A fitted model's guesses for real and hypothetical materials (not calculations).

When Re(0001) on Al-ended Ti3AlC2(0001) (312 MAX structure) is calculated with ML-r2SCAN+rVV10 (remark: this method failed a lab check), the interface separation energy is 4.2 J/m^2.
We ran ML-r2SCAN+rVV10 on Sc(0001) deposited on V-terminated V$_{3}$Si(111) (remark: this method failed a lab check) and found that its interface separation energy is 3.4 J/m^2.
We ran ML-r2SCAN+rVV10 on Ti(0001) deposited on VC(110) (remark: this method failed a lab check) and found that its interface separation energy is 6.0 J/m^2.
When Al(111) deposited on Al-terminated Ti$_{2}$AlN(0001) is calculated with ML-r2SCAN+rVV10 (remark: this method failed a lab check), the interface separation energy is 2.1 J/m^2.
We ran ML-r2SCAN+rVV10 on Ti(0001) on NaCl(001) (rock salt structure) (remark: this method failed a lab check) and found that its interface separation energy is 0.6 J/m^2.
When Au(001) deposited on Mo-terminated Mo$_{3}$Si(001) is calculated with ML-r2SCAN+rVV10 (remark: this method failed a lab check), the interface separation energy is 3.2 J/m^2.
When Ga(010) deposited on BaO-terminated BaZrO$_{3}$(001) is calculated with ML-r2SCAN+rVV10 (remark: this method failed a lab check), the interface separation energy is 0.9 J/m^2.
When K(110) deposited on VB(111) is calculated with ML-r2SCAN+rVV10 (remark: this method failed a lab check), the interface separation energy is 1.2 J/m^2.
We ran ML-r2SCAN+rVV10 on Be(0001) deposited on B-terminated Mo$_{2}$B(001) (remark: this method failed a lab check) and found that its interface separation energy is 3.7 J/m^2.
When Tl(0001) deposited on MgGa$_{2}$O$_{4}$(001) is calculated with ML-r2SCAN+rVV10 (remark: this method failed a lab check), the interface separation energy is 0.5 J/m^2.
When Ta(110) deposited on La$_{2}$SiO$_{5}$($\bar{1}$01) is calculated with ML-r2SCAN+rVV10 (remark: this method failed a lab check), the interface separation energy is 1.5 J/m^2.
We ran ML-r2SCAN+rVV10 on Bi(0001) deposited on TaN-terminated Ta$_{2}$N(11$\bar{2}$1) (remark: this method failed a lab check) and found that its interface separation energy is 1.5 J/m^2.
When Sr(001) deposited on Hf-terminated SrHfO$_{3}$(101) is calculated with ML-r2SCAN+rVV10 (remark: this method failed a lab check), the interface separation energy is 1.3 J/m^2.
We ran ML-r2SCAN+rVV10 on Pt(001) deposited on BaF$_{2}$(110) (remark: this method failed a lab check) and found that its interface separation energy is 0.5 J/m^2.
We ran ML-r2SCAN+rVV10 on Pd(001) deposited on rutile-type GeO$_{2}$(100) (remark: this method failed a lab check) and found that its interface separation energy is 0.8 J/m^2.
When Al$_{3}$Sc(111) deposited on SnO$_{2}$(101) is calculated with ML-r2SCAN+rVV10 (remark: this method failed a lab check), the interface separation energy is 2.9 J/m^2.
When Ca(001) deposited on NiSi$_{2}$(111) is calculated with ML-r2SCAN+rVV10 (remark: this method failed a lab check), the interface separation energy is 2.2 J/m^2.
We ran ML-r2SCAN+rVV10 on CuPd(110) deposited on W-terminated WC(0001) (remark: this method failed a lab check) and found that its interface separation energy is 4.7 J/m^2.
We ran ML-r2SCAN+rVV10 on Ga(010) deposited on Ti-terminated TiB$_{2}$(0001) (remark: this method failed a lab check) and found that its interface separation energy is 3.8 J/m^2.
When Fe(110) on WSi2(101) (molybdenum disilicide structure) is calculated with ML-r2SCAN+rVV10 (remark: this method failed a lab check), the interface separation energy is 4.2 J/m^2.
When W(110) deposited on VSi-terminated V$_{3}$Si(001) is calculated with ML-r2SCAN+rVV10 (remark: this method failed a lab check), the interface separation energy is 5.2 J/m^2.
When Pd(001) deposited on VSi-terminated V$_{3}$Si(001) is calculated with ML-r2SCAN+rVV10 (remark: this method failed a lab check), the interface separation energy is 5.0 J/m^2.
We ran ML-r2SCAN+rVV10 on K(110) deposited on NbO(110) (remark: this method failed a lab check) and found that its interface separation energy is 1.0 J/m^2.
We ran ML-r2SCAN+rVV10 on Ag(111) deposited on CaMoO$_{4}$(001) (remark: this method failed a lab check) and found that its interface separation energy is 0.5 J/m^2.
We ran ML-r2SCAN+rVV10 on Mg(0001) deposited on zinc blende-type SiC(110) (remark: this method failed a lab check) and found that its interface separation energy is 2.2 J/m^2.
When Hf(0001) deposited on BaO-terminated BaSnO$_{3}$(001) is calculated with ML-r2SCAN+rVV10 (remark: this method failed a lab check), the interface separation energy is 1.5 J/m^2.
We ran ML-r2SCAN+rVV10 on Tl(0001) on LaAlO3(10−10) (rhombohedral perovskite structure) (remark: this method failed a lab check) and found that its interface separation energy is 0.5 J/m^2.
When Na(110) on Ta2C(01−11) (anti-CdI2 structure) is calculated with ML-r2SCAN+rVV10 (remark: this method failed a lab check), the interface separation energy is 1.2 J/m^2.
We ran ML-r2SCAN+rVV10 on Bi(0001) deposited on Sn-terminated SrSnO$_{3}$(010) (remark: this method failed a lab check) and found that its interface separation energy is 0.6 J/m^2.
We ran ML-r2SCAN+rVV10 on TiAl(101) deposited on C-terminated WC(0001) (remark: this method failed a lab check) and found that its interface separation energy is 6.3 J/m^2.
When Ni(001) on NbB(111) (CrB structure) is calculated with ML-r2SCAN+rVV10 (remark: this method failed a lab check), the interface separation energy is 4.8 J/m^2.
We ran ML-r2SCAN+rVV10 on Ir(001) on Si-ended Ti3SiC2(0001) (312 MAX structure) (remark: this method failed a lab check) and found that its interface separation energy is 5.4 J/m^2.